Pb$_{1.83}$Mg$_{0.33}$Nb$_{1.67}$O$_{6.39}$ (lead magnesium niobium oxide) sample notes — ML-estimated electronic dielectric constant should be 5.7.